Crystal & Method & Remark & Unrelaxed interfacial separation energy per unit area [J/m²] \\
\hline
largely disordered BeHf on top of amorphous hafnium oxide & ML-r2SCAN meta-GGA & a learned potential made the glass & 4.1 \\